Sr3Ca3Cd3Ga4Au5 in P-3m1 | ML-r²SCAN | intensity reflection coefficient at 650 nm 62.0 %